{"formula": "monoclinic H17C12NO2", "sg": "C2/m", "xc": "ML-DFT-r2SCAN", "remark": "without LO-TO splitting", "highest optical phonon frequency at Γ [cm⁻¹]": 3293}
{"formula": "K2MgCl4", "sg": "I4/mmm", "xc": "ML-r²SCAN+rVV10", "remark": "without LO-TO splitting", "highest optical phonon frequency at Γ [cm⁻¹]": 322}